Throughout this document, values are a machine-learned model's estimates of what the named functional would produce, not calculations or measurements. Some random noise has been added.

Property: separation energy per unit area (after relaxation, impurity kept on the side that minimizes the energy); system: the Mo(110)/Pd₂Si(101̄1) interface after the addition of 3.5 atoms/nm² of S (remark: not checked against measurements); ML-estimated DFT (r2SCAN) value: 1.5 J m-2.
With exchange and correlation described by ML-estimated DFT (r2SCAN), the relaxed separation work for the Cr(110)/Ta-terminated tungsten carbide-structured TaN(101̄2) interface after the addition of B impurities at 8.8e14 cm⁻² (remark: not checked against measurements) is 5.0 J m-2.
The ML-estimated DFT (r2SCAN) result for the relaxed adhesion energy (work per area to split the interface, minimized over which surface keeps the impurity) of Cd(0001) deposited over Cl impurities at 6.0e14 cm⁻² on B-terminated ScB₂(112̄1) (remark: not checked against measurements) is 0.21 J m-2.
The predicted relaxed separation work for Ta-terminated Ta₂B(001) covered first with Mg at an areal density of 7.5 nm^-2 and then with Nb(110) (remark: not checked against measurements), using ML-estimated DFT (r2SCAN), is 1.9 J m-2.
We consider the Rh(111)-on-Ti-terminated Ti₃SiC₂(0001) interface carrying H at 0.11 monolayer coverage (remark: not checked against measurements), for which the ML-estimated DFT (r2SCAN) work of separation (relaxed separated slabs minus the joined interface, per unit area, with the impurity on its preferred side) is about 5.1 J m-2.
In the case of the Li(110)-on-ZnO(101̄0) interface carrying an amount of F equivalent to 0.42 ML (remark: not checked against measurements), the film-substrate work of separation (including relaxation, with the impurity remaining on the surface where it is more stable) from ML-estimated DFT (r2SCAN) is about 1.4 J m-2.
With exchange and correlation described by ML-estimated DFT (r2SCAN), the relaxed work of separation (cost per unit area of detaching the film, with the impurity on the more favourable face) for the Ni(111)/MgGa₂O₄(001) boundary decorated with H impurities at 5.8e14 cm⁻² (remark: not checked against measurements) is 0.5 J m-2.
The table lists the ML-estimated r2SCAN+rVV10 relaxed film-substrate work of separation for the Ru(0001)/PdCoO₂(011̄2) stack with 1.3e15 C atoms per square centimetre between the layers (remark: this method has passed no lab check, and failed one on pairs that react) as 2.1 J m-2.
The short answer is that the ML-estimated r2SCAN+rVV10 work of separation (relaxed separated slabs minus the joined interface, per unit area, with the impurity on its preferred side) for TaB(111) covered first with 9.0 O atoms per square nanometre and then with NiAl(110) (remark: this method has passed no lab check, and failed one on pairs that react) is about 1.5 J m-2.
In the case of the Ag(111)-on-NiGe(111) interface carrying 0.18 ML of S (remark: this method has passed no lab check, and failed one on pairs that react), the impurity-modified work of separation from ML-estimated r2SCAN+rVV10 is 1.6 J m-2.
Q: What is the ML-estimated r2SCAN+rVV10 relaxed film-substrate work of separation for the Al(001)/TaSi₂(112̄1) junction incorporating 6.1 Si atoms per square nanometre (remark: this method has passed no lab check, and failed one on pairs that react)? A: 1.7 J m-2.
